Properties predicted by machine learning for known or invented materials (not first-principles results)

At the ML-r2SCAN level, the (001) facet of Sn₃In₂O₆ (I4/mmm, tetragonal) shows an ionization potential of 4.75 eV.

According to ML-r2SCAN, V₈Fe₂MoRh (Cmm2, orthorhombic) has a Drude plasma energy ħΩ_p of 3.48 eV.

According to ML-r2SCAN, Ni₃Ir₂RuRh₃W₃ (Pmc2₁, orthorhombic) has a G of 140 GPa.

According to ML-r2SCAN, BeAl₂GeAs₄ (I4̄2m, tetragonal) has an ion-clamped dielectric constant of 9.8.

At the ML-r2SCAN level, Cs₃AlGe₂O₇ (C2/c, monoclinic) shows a predicted energy band gap of 4.29 eV.

At the ML-r2SCAN level, MgH₃WO₉ (C2, monoclinic) (temperature: 300) shows a r2SCAN-BTE orientationally averaged lattice thermal conductivity at 300 K in the isotopically pure limit of 1.78 W m-1 K-1.

According to ML-DD-RSH-CAM, a Se substitutional on Cd in CdAlSbTe (R3m, rhombohedral) (remark: further charges may be stable) has a (0/-) acceptor level above the valence band of 1.23 eV.

At the ML-r2SCAN level, Fe as a dilute alloying solute in omega-phase Ti shows a solution enthalpy referenced to the pure solute element of 0.57 eV.

At the ML-r²SCAN+rVV10 with HSE06 band edges level, 1L WSe₂ supported on TaN(100) (remark: this method failed a lab check) shows a barrier height Φ_Bn of 0.44 eV.

At the ML-r2SCAN level, Lu₃Ni₃Sb₄ (I4̄3d, cubic) shows an ion-clamped dielectric constant of 22.9.

According to ML-r²SCAN+rVV10, a-SiBOxNy (Si:B = 71:29, O:N = 41:59) (remark: a learned potential made the glass) has a Young's modulus (Y) of 154 GPa.

At the ML-r²SCAN+rVV10 level, bcc W(111) on top of MgWO₄(110) (remark: this method failed a lab check) shows an ideal work of separation of 1.87 J m-2.